Throughout this document, values are a machine-learned model's estimates of what the named functional would produce, not calculations or measurements. Some random noise has been added.

For reference, the surrogate r2SCAN meta-GGA work of separation (relaxed, with the impurity staying on whichever surface gives the lower energy) for Sr (111)/Al-terminated 211 MAX-structured V$_{2}$AlC (0001) with an amount of B equivalent to 0.57 ML between film and substrate (remark: not checked against measurements) is 1.6 J/m2.
For Cr (110) in contact with CrB-structured NbB (111) across an interface containing a sheet density of 8.1e14 Ti atoms per cm² (remark: this method has passed no lab check, and failed one on pairs that react), the work of separation expected from surrogate r2SCAN+rVV10 is about 3.4 J/m2.
Property: relaxed work of adhesion; system: Fe (110) on Al-terminated γ-LiAlO2-structured LiAlO$_{2}$ (101) with a sheet density of 3.6e14 O atoms per cm² where the two meet (remark: this method failed a lab check: a work of adhesion's change between two substrates); surrogate r2SCAN+rVV10 value: about 1.68 J/m2.
Checked the surrogate r2SCAN+rVV10 film-substrate work of separation (including relaxation, with the impurity remaining on the surface where it is more stable) for the Bi (0001)/TaN-terminated TaN (10-11) (tungsten carbide type) boundary decorated with 4.9e14 atoms/cm² of B (remark: this method has passed no lab check, and failed one on pairs that react) and got 1.0 J/m2.
Our surrogate r2SCAN meta-GGA estimate of the relaxed interfacial work of separation for an interface holding 8.9 atoms/nm² of B between Ni (111) and rutile-structured RuO$_{2}$ (110) (remark: not checked against measurements) is about 3.0 J/m2.
For the relaxed work of separation (cost per unit area of detaching the film, with the impurity on the more favourable face) for the Al (001)/aluminium diboride-structured MgB$_{2}$ (10-11) interface with 1.5 atoms/nm² of F (remark: not checked against measurements), the surrogate r2SCAN meta-GGA value is about 1.9 J/m2.
Checked the surrogate r2SCAN meta-GGA relaxed film-substrate work of separation for the Sc (0001)-on-TaN-terminated ε-Fe2N-structured Ta$_{2}$N (11-21) interface carrying 1.1e15 Al atoms per square centimetre (remark: not checked against measurements) and got 3.4 J/m2.
Density functional theory with surrogate r2SCAN meta-GGA puts the relaxed separation work for Co (0001)/lithiophosphate-structured Li$_{3}$PO$_{4}$ (110) with an amount of C equivalent to 0.62 ML between film and substrate (remark: not checked against measurements) at 0.3 J/m2.
Method: surrogate r2SCAN meta-GGA; property: relaxed work of separation (impurity left on the energetically preferred surface); structure: a layer of Hf (0001) on a substrate of Fe2P-structured Pd$_{2}$Si (11-21) with S at 1 monolayer coverage sandwiched between them (remark: not checked against measurements); value: 0.92 J/m2.
The table lists the surrogate r2SCAN meta-GGA interfacial work of separation (both surfaces relaxed, impurity retained by the one that binds it more strongly) for Cu (001) on wurtzite-structured ZnO (10-10) with F at a coverage of 1/2 ML trapped beneath the film (remark: not checked against measurements) as 0.64 J/m2.
Turning to Bi (0001) deposited over C at an areal density of 8.9 nm^-2 on Ta-terminated aluminium diboride-structured TaB$_{2}$ (0001) (remark: this method has passed no lab check, and failed one on pairs that react), the surrogate r2SCAN+rVV10 relaxed interfacial work of separation amounts to 0.94 J/m2.
What does surrogate r2SCAN+rVV10 give for the work of separation (relaxed separated slabs minus the joined interface, per unit area, with the impurity on its preferred side) of Cu (111) deposited over 12.5 Al atoms per square nanometre on Fe2P-structured Pd$_{2}$Si (0001) (remark: this method has passed no lab check, and failed one on pairs that react)? about 3.1 J/m2.
As for wurtzite-structured ZnO (10-10) covered first with 9.0e14 O atoms per square centimetre and then with Pt (111) (remark: not checked against measurements), the relaxed separation work (lower of the values for leaving the impurity on the film or on the substrate) with surrogate r2SCAN meta-GGA comes out at about 0.6 J/m2.
The relaxed film-substrate work of separation obtained with surrogate r2SCAN+rVV10 for W (110) on TaN-terminated ε-Fe2N-structured Ta$_{2}$N (10-11) with 3.5 O atoms per square nanometre trapped beneath the film (remark: this method has passed no lab check, and failed one on pairs that react) is 2.9 J/m2.
We report the surrogate r2SCAN meta-GGA work of separation for the Na (110)/ruthenium diboride-structured OsB$_{2}$ (110) interface after the addition of H at a coverage of 1.11 ML (remark: not checked against measurements) as about 1.17 J/m2.
At the surrogate r2SCAN+rVV10 level, the separation energy per unit area (after relaxation, impurity kept on the side that minimizes the energy) for an interface holding N at a dose of 6.2e14 cm^-2 between In (101) and Al-terminated 211 MAX-structured V$_{2}$AlC (0001) (remark: this method has passed no lab check, and failed one on pairs that react) is about 0.94 J/m2.
The surrogate r2SCAN+rVV10 data give the work of separation after relaxation for an interface holding H at an areal density of 10.0 nm^-2 between Bi (0001) and A-type sesquioxide-structured La$_{2}$O$_{3}$ (0001) (remark: this method failed a lab check: a work of adhesion's change between two substrates) as about 0.32 J/m2.
What does surrogate r2SCAN+rVV10 give for the relaxed film-substrate work of separation of the Na (110)/TiSi$_{2}$ (001) (C54 type) stack with 1.25 ML of Mn between the layers (remark: this method has passed no lab check, and failed one on pairs that react)? about 1.4 J/m2.
